Tl$_{3}$W on an a-ZrO$_{2}$ substrate by ML-r²SCAN (remark: a learned potential made the glass) => unrelaxed work of separation 0.44 J/m²
orthorhombic C$_{5}$H$_{11}$NO (space group Fdd2), (151) slab, from the bulk band edges by ML-r²SCAN => ionization energy 5.70 eV
a-Se$_{0.42}$Te$_{0.39}$Nb$_{0.19}$ by ML-r2SCAN+rVV10 (remark: a learned potential made the glass) => Young's modulus 22.8 GPa
Ruddlesden–Popper Sr$_{3}$Ru$_{2}$O$_{7}$ (space group Ccce), $\mathrm{O_{i}}$ diffusion, path: the easiest by ML-r2SCAN on a learned potential's paths => migration barrier 1.26 eV
a-Si$_{0.85}$Sc$_{0.15}$O$_{1.93}$ by ML-HSE (remark: a learned potential made the glass) => estimated gap with tail states 5.90 eV
orthorhombic Li$_{3}$MgPd$_{2}$ (space group Pmm2), (011) slab by ML-r2SCAN+rVV10 => work function 3.14 eV
a-Se$_{0.49}$Si$_{0.18}$Te$_{0.18}$Ga$_{0.15}$ by ML-HSE (remark: a learned potential made the glass) => estimated gap without tail states 2.11 eV
In$_{0.0625}$Al$_{0.0625}$Ga$_{0.875}$Sb/InAlAs (43.75% In) heterostructure (substrate: GaAs(001)) by ML-HSE06 + SOC (remark: this method failed a lab check) => hole barrier from the first layer into the second 1.34 eV